Estimates, from a fitted model

# ML-estimated Debye temperature θ_D [K]; ML-estimated heat of formation [eV/atom]; ML-estimated incompressibility [gigapascals]; ML-estimated volume per atom [Å³/atom]
ScAg₄As₁₂ is 256 -0.14 72 21.2
Zn₁.₅Ni₁₂.₅P₇ is 376 -0.54 180 11.79
HoFeGe is 302 -0.62 100 18.09
PrNiP is 320 -1.22 110 18.46
LaInAu₂ is 160 -0.71 80 22.7
Hg₃ZnPtO₆ is 208 -0.75 110 13.75
CePd₄Rh₈ is 343 -0.20 210 14.99
cubic Eu₀.₈Sr₀.₂Pd₃B₀.₄₈ [Pm-3m, no. 221] is 233 -0.67 130 16.73
CaS₀.₈Se₀.₂ is 403 -2.45 60 23.7
cubic Co₀.₈₉Mn₀.₁₁ [Fm-3m, no. 225] is 448 -0.04 160 11.49
hexagonal Mn₀.₉₁Fe₀.₀₉NiGe [P6₃/mmc, no. 194] is 372 -0.31 120 12.94
Ga₃Si₂ is 351 -0.04 72 19.37
monoclinic BP₃Cl₂ [P2₁/c, no. 14] is 224 -0.49 13 22.4
GdPt₀.₉₁Zn₁.₀₉ is 203 -0.88 100 19.82
MnGaPt₂ is 231 -0.61 180 14.73
Zr₄PtC₃ is 465 -1.06 200 14.37